Crystal  Method  Electron barrier [eV]
Hf(0001)/orthorhombic perovskite-type CaTiO$_{3}$(001)  ML-r2SCAN+rVV10 with HSE06 band edges  -0.03